{"formula": "Sb(0001) on AlF3(01−12) (rhombohedral trifluoride structure)", "xc": "ML-r²SCAN+rVV10 with HSE06 band edges", "electron barrier [eV]": 1.79}
{"formula": "NaAc3Co2O9", "sg": "P321", "xc": "ML-r²SCAN+U", "hole mass [m_e]": 3.8}
{"formula": "(011) Sn₄Mn₄Nd₃ surface", "sg": "Immm", "xc": "an ML model of the study of adsorption in HSE06 (starting from r²SCAN's structures)", "adsorption energy of CO by HSE06 [eV]": -1.10}
{"formula": "Rh₂SrO₄", "sg": "P2₁/m", "xc": "ML-r²SCAN", "electron effective mass [m_e]": 1.52}
{"formula": "Cs2HC3S4O11", "sg": "P-1", "xc": "ML-r²SCAN", "hole mass [m_e]": 18.7}
{"formula": "C₂₄H₁₈Cl₄N₂O₈", "sg": "P-1", "xc": "ML-r²SCAN+rVV10", "electron effective mass [m_e]": 7.9}
{"formula": "TiNi₂O₄", "sg": "P4₃22", "case": "Niᵢ center", "xc": "an ML model of the study of a defect (r²SCAN, against HSE06's band edges, with one trapped carrier's self-interaction removed)", "remark": "further charges may be stable", "defect's formation energy in mid-gap, under the growth that favours it [eV]": 1.52}
{"formula": "amorphous SiO2/HfO2 with an oxide layer of Tm, at 3.6×10¹⁴ cations/cm²", "xc": "ML-r²SCAN", "remark": "a learned potential made the glass; this method failed a lab check; the HfO2 is largely crystalline", "threshold shift [V]": -0.244}